Neither calculated nor measured, every value below is a machine-learned model's estimate of what the named method would find. Some random noise has been added.

ML-estimated r2SCAN+rVV10 | the Rh(111)/IrO2(110) junction incorporating a sheet density of 6.7e14 hydrogen atoms per cm² (remark: this method has passed no lab check, and failed one on pairs that react) | relaxed separation work | about 1.67 J m⁻²
The value we adopt for the ML-estimated DFT-r2SCAN separation energy per unit area (after relaxation, impurity kept on the side that minimizes the energy) of a film of RuAl(110) on CaF2(110) with chlorine at a coverage of 3/4 ML at the interface (remark: not checked against measurements) is 0.0 J m⁻².
The ML-estimated r2SCAN+rVV10 interfacial work of separation for the Ni(001)/Pd-ended PdCoO2(0001) junction incorporating carbon at an areal density of 6.3 nm^-2 (remark: this method has passed no lab check, and failed one on pairs that react) is 4.6 J m⁻².
Note on Au(111)/Re-ended ReB2(0001) with 3.9e14 boron atoms per square centimetre between film and substrate (remark: this method has passed no lab check, and failed one on pairs that react): work of separation with ML-estimated r2SCAN+rVV10 is about 3.24 J m⁻².
Note on WO3(001) coated with Os(0001), with 0.29 ML of carbon at the boundary (remark: not checked against measurements): work of separation (relaxed separated slabs minus the joined interface, per unit area, with the impurity on its preferred side) with ML-estimated DFT-r2SCAN is 0.3 J m⁻².
Density functional theory with ML-estimated DFT-r2SCAN puts the separation energy per unit area (after relaxation, impurity kept on the side that minimizes the energy) for an overlayer of CoAl(110) on V-ended VB2(0001) with chromium at a dose of 1.4e15 cm^-2 at the buried interface (remark: not checked against measurements) at 4.73 J m⁻².
ML-estimated DFT-r2SCAN predicts the work of separation (relaxed separated slabs minus the joined interface, per unit area, with the impurity on its preferred side) for Cu2O(111) coated with CuAu(101), with chlorine at a coverage of 0.50 ML at the boundary (remark: not checked against measurements) to be about 0.6 J m⁻².
Next is a film of Sn(100) on W-ended W2B(001) with a sheet density of 7.6e14 nitrogen atoms per cm² at the interface (remark: this method has passed no lab check, and failed one on pairs that react), where ML-estimated r2SCAN+rVV10 puts the relaxed work of adhesion at 1.2 J m⁻².
Note that the ML-estimated DFT-r2SCAN relaxed film-substrate work of separation for the Ni(111)/Pt-ended PtCoO2(0001) interface with carbon impurities at 1.5e15 cm⁻² (remark: not checked against measurements) is 4.7 J m⁻².
